Machine-learning estimates, not calculations

Within ML-predicted r2SCAN+rVV10, the Pt2B(0001)/ScPt3(111) interface is found to have a work of separation W_sep of 3.74 J m-2. Within ML-predicted r2SCAN+rVV10, P21/c LaTaO4(100) on R-3m NaLuS2(10-14) is found to have a work of separation W_sep of 1.15 J m-2. Within ML-predicted r2SCAN+rVV10, the trititanium aluminide (20-21)/tantalum nitride (10-10) (P-62m) interface is found to have a work of separation W_sep of 5.25 J m-2. the Zr3Al3C5(0001)/platinum(111) interface was studied in ML-predicted r2SCAN+rVV10, where its work of separation W_sep equals 4.44 J m-2. the AgMg(110)/niobium nitride (001) interface was studied in ML-predicted r2SCAN+rVV10 (remark: this method has passed no lab check, and failed one on pairs that react), where its work of separation W_sep equals 1.43 J m-2. Within ML-predicted r2SCAN+rVV10, the magnesium metavanadate (001)/ceria(110) interface is found to have a work of separation W_sep of 0.65 J m-2. Within ML-predicted r2SCAN+rVV10, the HfMo2(100)/titanium monoselenide (10-10) interface is found to have a work of separation W_sep of 2.64 J m-2. Within ML-predicted r2SCAN+rVV10, the niobium gallium carbide (0001)/zinc germanium phosphide (100) interface (remark: this method failed a lab check: work of separation) is found to have a work of separation W_sep of 3.59 J m-2.